Formula & Space group & Method & low-frequency dielectric constant \\
\hline
tetragonal Cu$_{3}$O$_{4}$ & I4$_{1}$/amd, No. 141 & ML-r2SCAN, with HSE06's ε∞ & 10 \\
orthorhombic AcCrO$_{3}$ & Pnma, No. 62 & ML-r2SCAN+U and HSE06 & 21 \\
rhombohedral BeGe$_{4}$Sn$_{3}$Te$_{8}$ & R3m, No. 160 & ML-r2SCAN+rVV10 & 142 \\
triclinic H$_{27}$C$_{26}$N$_{4}$O$_{7}$ & P$\bar{1}$, No. 2 & ML-r2SCAN and r2SCAN+rVV10 & 4.1 \\
triclinic AlFe$_{7}$O$_{32}$P$_{8}$ & P1, No. 1 & ML-r2SCAN+U and HSE06 & 4.8 \\
Nb6Cr2Ni3O23 & P-1 & ML-DFT (r2SCAN) & 29 \\
orthorhombic FeSe$_{2}$ (iron diselenide) & Pnnm, No. 58 & ML-DFT (r2SCAN) & 22 \\
tetragonal SiTe$_{2}$ (silicon ditelluride) & I$\bar{4}$2d, No. 122 & ML-r2SCAN and r2SCAN+rVV10 & 10 \\
ThHf2O6 & P-31m & ML-r2SCANh & 21 \\
CaBaO₂ & #166 & ML-DFT (r2SCAN) & 29 \\
trigonal Ag$_{7}$Ba$_{3}$Ca$_{3}$P$_{7}$Sr$_{2}$ & P$\bar{3}$m1, No. 164 & ML-DFT (r2SCAN) & 24 \\
monoclinic Ba$_{2}$CoF$_{6}$ & P2$_{1}$/c, No. 14 & ML-r2SCAN+U and HSE06 & 9 \\